Within an ML model of a dielectric-dependent hybrid + spin-orbit coupling, Ba0.5Pb0.5Hf0.5Ti0.5O3/BaSn0.5Ge0.5O3 on BaSnO3(001) (remark: this method failed a lab check) is found to have a conduction band discontinuity ΔEc (positive if higher in BaSn0.5Ge0.5O3) of -2.51 eV.

monoclinic HgCrGe3SeO12 [C2/c, No. 15] was studied in ML-r²SCAN, where its estimated energy gap equals 0.86 eV.